Properties predicted by machine learning for known or invented materials (not simulated directly)

We ran ML-HSE06 hybrid DFT on the point defect H_i in SrWO4 (I41/a) (remark: further charges may be stable) and found that its (+/0) donor level above the valence band is 4.20 eV.